| Crystal | Space group | Theory | Remark | Result |
|---|---|---|---|---|
| CoPdF6 | R-3 | ML-r2SCAN+U | - | hole mass 7 m_e |
| a-Zr–W–O (29 at.% Zr, 3.2 at.% W and 67.7 at.% O) | - | ML-r2SCAN with HSE06's shift | a learned potential made the glass; this method failed a lab check | predicted Tauc gap 4.4 eV |
| titanium disilicide (010) [Cmcm] on praseodymium oxysulfide (01-11) | - | ML-r2SCAN+rVV10 with HSE06 band edges | this method failed a lab check; 4f levels left out | electron barrier 0.8 eV |
| bilayer PbSb2S4 | - | ML-r2SCAN+rVV10 | this method failed a lab check | work of separation 0.29 J/m² |